Crystal, Space group, Theory, TD derived from the average phonon frequency [K]
SrRh2B2, Pmmn, ML-r²SCAN, 559
RbZn₂F₅, C2, ML-r²SCAN, 434
Ba₄Al₃Ga₃O₁₃, P1̄, ML-r²SCAN, 686
GdCrO₄, I4₁/a, ML-r2SCAN+U, 711
Ca₅Cd₇Ge₈P₁₆, I4̄2d, ML-r²SCAN, 378
Na₃Pr₂Cd₆P₉, P2₁/c, ML-r²SCAN, 327
FeBiTe, Pca2₁, ML-r²SCAN, 232
K₅Hf₂F₁₃, C2/m, ML-r²SCAN, 447
Hg₃P₂, P4₂/nmc, ML-r²SCAN, 262
NdBi2O4Cl, P4/mmm, ML-r²SCAN, 479
RbHSeO₄, P2₁/c, ML-r²SCAN, 1026
FrGdMo₂O₈, P2/c, ML-r2SCAN+U, 672
Zr7TiSi8O32, I41/amd, ML-r²SCAN, 916
AsSI, P2₁/c, ML-r2SCAN+rVV10, 295
MoRe2As7, I4/mmm, ML-r2SCAN+rVV10, 359
InMoO₄F, C2/m, ML-r²SCAN, 685
Fr₂RbGaF₆, R3̄m, ML-r²SCAN, 379
YCrO₄, I4₁22, ML-r2SCAN+U, 723
BaSb₂F₁₂, P1̄, ML-r2SCAN+rVV10, 572
NbSeBr₃, P2/c, ML-r2SCAN+rVV10, 273
Tl₂Pb(SeO₄)₂, R3̄m, ML-r2SCAN+rVV10, 602
BeCd₃Si₄Ag₈Te₁₆, I4̄2m, ML-r²SCAN, 253
GePt, P4/mmm, ML-r²SCAN, 248
Sc2Bi, I4/mmm, ML-r²SCAN, 267